Estimated by a model fitted to DFT

Within ML-HSE06, Re on Ga's site next to interstitial Li in wurtzite GaN is found to have an energy lowering upon pairing, Re_Ga(+3) + Li_i(+1) → Re_Ga–Li_i(+4) of -1.41 eV.

A nearest-neighbor pair of an oxygen interstitial and an extra, interstitial chromium atom in beta-Si3N4 was studied in estimated HSE06, where its pair binding energy at total charge 0 equals 2.66 eV.

A complex of S on the O site and Ti replacing a Hf atom in ferroelectric orthorhombic HfO2 was studied in surrogate HSE06, where its energy released by the reaction S_O(0) + Ti_Hf(-1) → S_O–Ti_Hf(-1) equals 0.63 eV.

Within ML-predicted HSE06, the nearest-neighbour pair of one O atom in an interstitial position and Pd at a site normally held by Ge in diamond-cubic Ge (Fd-3m) is found to have an energy lowering upon pairing, Pd_Ge(-1) + O_i(0) → Pd_Ge–O_i(-1) of 0.46 eV.